Calculated results with some random noise added

α-quartz SiO2, phosphorus-arsenic pair (P_Si–As_Si)
functional: approximate HSE06
remark: the host may rearrange around As_Si–P_Si(0)
binding energy (positive if they attract) (As_Si(-1) + P_Si(+1) → As_Si–P_Si(0)): 1.79 eV

baddeleyite-type HfO2, silicon-indium pair (Si_Hf–In_Hf)
functional: approximate HSE06
remark: some electrons of In_Hf–Si_Hf(-2) may be the host's own
binding energy (positive if they attract) (In_Hf(-1) + Si_Hf(-1) → In_Hf–Si_Hf(-2)): 0.21 eV

α-Al2O3 (#167), zirconium-lanthanum pair (Zr_Al–La_Al)
functional: approximate HSE06
remark: some electrons of La_Al–Zr_Al(-2) may be the host's own
binding energy (positive if they attract) (La_Al(0) + Zr_Al(-1) + e⁻ → La_Al–Zr_Al(-2)): 1.01 eV

4H-SiC, oxygen-oxygen pair (O_i–O_i)
functional: approximate HSE06
remark: O_i–O_i(+2) can rearrange into a lower defect
binding energy (positive if they attract) (Fermi level at the valence band's top): 1.46 eV